Values estimated by a neural network for possibly hypothetical materials (not first-principles results)

Crystal  Method  Result
Ag₂GeO₃(001) grown on hexagonal BN(0001)  ML-r²SCAN+rVV10 with HSE06 band edges  valence-band offset (Ag₂GeO₃ minus BN) 0.4 eV
Pnma GeS(100) on R3c BiFeO3(11-20)  ML-r²SCAN+rVV10 with HSE06 band edges  valence-band offset (GeS minus BiFeO₃) 2.0 eV
BaGeF₆(112̄0) grown on CaS(100)  ML-r²SCAN+rVV10 with HSE06 band edges  valence-band offset (BaGeF₆ minus CaS) -5.3 eV
SiS₂(100) grown on hexagonal GaN(101̄0)  ML-r²SCAN+rVV10 with HSE06 band edges  valence-band offset (SiS₂ minus GaN) -1.0 eV
InS(010) grown on Ag₂SiS₃(101̄)  ML-r²SCAN+rVV10 with HSE06 band edges  valence-band offset (InS minus Ag₂SiS₃) -0.2 eV
P4/nmm BaHfN2(001) on Fm-3m PbSe(100)  ML-r²SCAN+rVV10 with HSE06 band edges  valence-band offset (BaHfN₂ minus PbSe) -0.2 eV
P63/mmc MnTe(10-10) on Pnma SrHfSe3(010)  ML-r²SCAN+rVV10 with HSE06 band edges  valence-band offset (MnTe minus SrHfSe₃) 0.4 eV
Ge₂Sb₂Te₅(0001) grown on Sr₂SnS₄(010), lattice match 2  ML-r²SCAN+rVV10 with HSE06 band edges  valence-band offset (Ge₂Sb₂Te₅ minus Sr₂SnS₄) 0.9 eV
La₂Pd₂O₅(100) grown on CaZrO₃(010)  ML-r²SCAN+rVV10 with HSE06 band edges  valence-band offset (La₂Pd₂O₅ minus CaZrO₃) 1.1 eV
Fd-3m Y2Ti2O7(110) on Fd-3m Ge(110)  ML-r²SCAN+rVV10 with HSE06 band edges  valence-band offset (Y₂Ti₂O₇ minus Ge) -3.8 eV
ScAlCO(011̄2) grown on CdSnP₂(101)  ML-r²SCAN+rVV10 with HSE06 band edges  valence-band offset (ScAlCO minus CdSnP₂) 0.6 eV
InSbS₃(001) grown on PbCl₂(101)  ML-r²SCAN+rVV10 with HSE06 band edges  valence-band offset (InSbS₃ minus PbCl₂) 1.1 eV